Machine-learning estimates, not calculations

[surrogate r²SCAN+rVV10] Fe3Al2Si4(010) on a Ca(100) substrate: work of separation per unit area = 2 J/m²